Estimates, from a fitted model

compound | ML-estimated band-gap energy [eV]
Tl₄MgI₅.₉₄Br₀.₀₆ 2.83
GeS0.7Se0.3 [Pnma] 1.45
Ag6 As1 Br1 S5 [F4̄3m, #216] 1.35
SrZn5O6 3.35
AuIn4.5Ga0.5Te8 0.72
Ge3 Li2 Ni1 Se8 [Fd3̄m, #227] 1.16
Er1 La1 O9 Se2 5.15
Ge1 Mg2 Se5 [P2₁2₁2, #18] 1.90
NbTl2ZnSe4 1.79
As3 Ba4 Cl1 O8 3.70
AlMo₃.₇₆W₀.₂₄S₈ 0.60
InHg4As0.99Br5.01 2.23
InGaCaO4 4.07
Ho₀.₃Lu₀.₇VO₄ 3.66
Ga3 Ir1 Si3 0.77
La3 O7 V1 2.52
Cu₂.₃Ag₀.₇PS₄ 2.41
Ag1 La1 Se4 Si1 2.45
AgMnGe2O6 2.09
Tl₂NaCu₃Se₀.₀₁S₄.₉₉ 0.97
WO₂.₈F₀.₂ 3.25
Ti₀.₉₈Al₀.₀₂O₂ 3.22
KTe2 0.95
CeTe₀.₉₆Sn₀.₀₄Cl 1.71
TlSr2(OH)7 3.76
B7 K3 Li4 O14 [P3₁21, #152] 6.66
As2 Mg1 1.58
Ca3 In1 N3 1.59
K1 Sb1 Te2 0.50
Ge4 P4 Ru1 1.46
Ca2 Rb1 S10 Ta3 1.46
Li1 Nb1 O7 S2 3.68